Q: What does ML-DFT-r2SCAN give for the Y–In exchange defect in InRuY (Pnma, no. 62) (charge: 0)?
A: The swap energy ΔE_swap for two nearby atoms is 1.19 eV.

Task: estimate the ML-DFT-r2SCAN result for Pd3Pt4Al2 (C2/m).
Answer: formation energy from the elements -0.62 eV atom⁻¹